Calculated results with some random noise added

[approximate HSE06] monoclinic HfO2 in P21/c, Mg_Hf substitution paired with substitutional Y on the Hf sublattice: transition level above valence band (-1/-3) = 1.43 eV
[approximate HSE06] wurtzite GaN, Ca_Ga-Fe_Ga complex: ε(0/-1) − E_V = 1.52 eV
[approximate HSE06] α-Al2O3 in R-3c, Ge on Al's site next to Zr on Al's site (remark: some electrons of Ge_Al–Zr_Al(-3) may be the host's own; some electrons of Ge_Al–Zr_Al(-4) may be the host's own; Ge_Al–Zr_Al(-4) may not be converged; the host may rearrange around Ge_Al–Zr_Al(-4)): transition level above valence band (-3/-4) = 8.39 eV
[approximate HSE06] cubic Sc2O3 in Ia-3, aluminum in place of one scandium atom next to the oxygen vacancy (remark: at or just beyond a band edge in HSE06): -1/-2 thermodynamic level (from VBM) = 5.79 eV
[approximate HSE06] HfZrO4 in Pc, F-on-O substitution in the first coordination shell of substitutional W on the Hf site, an ordered alloy (remark: some electrons of F_O–W_Hf(-2) may be the host's own): E(-1/-2) − E_VBM = 5.26 eV